# Approximate values from a learned model for real and hypothetical materials

Calculations on amorphous Sn60W18Si17Ga5 oxide with ML-r2SCAN with HSE06's shift (remark: a learned potential made the glass; this method failed a lab check) yield an estimated Tauc gap energy E_T of 3.56 eV.
Calculations on a-Sr0.88Si0.12O1.12 with ML-r2SCAN+rVV10 (remark: a learned potential made the glass) yield an energy of formation of -3.04 eV atom⁻¹.
With ML-r2SCAN meta-GGA, we obtain for Ni4AlSi3 (Pm) a shear modulus of elasticity of 84 GPa.
Calculations on single-layer Sb2Te3 contacted by Co(10-10) with ML-r2SCAN+rVV10 yield a work of separation without relaxation of 2.26 J/m^2.
With ML-r2SCAN+rVV10 with HSE06 band edges, we obtain for single-layer α-In2Se3 (tetrahedral In down) contacted by HfN(100) (remark: this method failed a lab check) an electron Schottky barrier of 0.02 eV.
With ML-r2SCAN+rVV10, we obtain for Ir(111) on Si2N2O(110) (sinoite structure) (remark: this method failed a lab check) an interfacial work of separation of 2.00 J/m^2.
With ML-r2SCAN+rVV10, we obtain for a-Ti0.5Si0.21Bi0.17Nb0.12O1.975 (remark: a learned potential made the glass) a Young's modulus of 85 GPa.
Calculations on Tb16Y3NbN9O3 (P4/mmm) with ML-r2SCAN meta-GGA yield a ħω_p of 2.54 eV.
With ML-r2SCAN+U, we obtain for CaFe3(CS3)4 (R3) (remark: without LO-TO splitting) a highest Γ-point phonon frequency of 1068 cm^-1.
Calculations on Li2NiO2 (R-3m) with ML-r2SCAN+U+rVV10 yield an estimated E_gap of 3.68 eV.
Calculations on NASICON NaSn2(PO4)3 (01-12) (R-3c) (from the bulk band edges) with ML-r2SCAN meta-GGA yield an IP of 8.67 eV.
Calculations on Er3Zn5CrSe4S7 (Pnnm) with ML-r2SCANh yield a static k value of 12.9.
Calculations on amorphous Zr60Al29Hf11 oxynitride with 17% N with ML-r2SCAN with HSE06's shift (remark: a learned potential made the glass; this method failed a lab check) yield an estimated Tauc gap energy E_T of 3.94 eV.
With an ML model of a learned potential, we obtain for a-Sc-Al-La-Si-O (cation ratio Sc:Al:La:Si = 44:33:17:6) a mass density (ρ) of 4.06 g/cc.
Calculations on (Ba,Pa)O_x-inserted amorphous SiO2/HfO2 (inserted cations: 50% Ba, 50% Pa) with ML-r2SCAN meta-GGA (remark: a learned potential made the glass; this method failed a lab check; the HfO2 is largely crystalline) yield a shift in threshold voltage of -0.688 V.
With ML-HSE06 hybrid DFT, we obtain for MgCdSe2 (I4mm) an estimated E_gap of 2.07 eV.
Calculations on HfRh deposited on InGaAs2(110) with ML-r2SCAN with HSE06 band edges (remark: this method failed a lab check) yield an electron Schottky barrier of -0.15 eV.
Calculations on crystalline Zr3VN4/a-ZrO2 with ML-r2SCAN meta-GGA (remark: a learned potential made the glass) yield an ideal work of separation with unrelaxed surfaces of 2.53 J/m^2.
Calculations on a-Al0.67Te0.33O1.665 with ML-r2SCAN+rVV10 (remark: a learned potential made the glass) yield an energy of formation of -2.42 eV atom⁻¹.
With ML-r2SCAN+rVV10, we obtain for Li2GaC3 (01-11) (P-3m1) a surface energy σ of 0.61 J/m^2.
With ML-r2SCAN+U+rVV10, we obtain for K3MgMn2Cl9 (P-3m1) an estimated E_gap of 4.60 eV.
With ML-r2SCAN+rVV10, we obtain for a neutral Ti monovacancy (V_Ti) in AgTi2Te4 (C2/m) (Ti-rich) a formation enthalpy of 2.62 eV.
Calculations on a neutral S vacancy in ZrMo6S8 (P-1) (S-rich) with ML-r2SCAN meta-GGA yield a formation enthalpy of 3.32 eV.
Calculations on RbCuMo2O8 (P-3) with ML-r2SCAN meta-GGA yield an electron effective mass of 13.0 m₀.
With ML-r2SCAN meta-GGA, we obtain for Ca9Pd (P63/mcm) a shear modulus of elasticity of 9.3 GPa.
With ML-RPBE, we obtain for Pt2GaAg2 (111) (Cmmm) a N adsorption energy (RPBE) of 1.49 eV.
Calculations on Ba3TiRuO6 (R-3c) with ML-r2SCAN meta-GGA yield a m_h* of 4.1 m₀.
Calculations on CrGeS3 (C2/m) with ML-r2SCAN+rVV10 yield an electron effective mass of 1.02 m₀.
With ML-r2SCAN meta-GGA, we obtain for the (100) surface of Li2TiO3 (Cmc21) an IP of 6.45 eV.
With ML-r2SCAN meta-GGA, we obtain for Ba2RuTaO6 (Fm-3m) a shear modulus of elasticity of 93 GPa.
Calculations on EuGa2O4 (Ama2) with ML-r2SCAN meta-GGA yield a bulk modulus of 96 GPa.
Calculations on a-MgBSiOxNy (Mg:B:Si = 45:32:23, O:N = 76:24) with ML-r2SCAN meta-GGA (remark: a learned potential made the glass) yield an ε(0) of 7.5.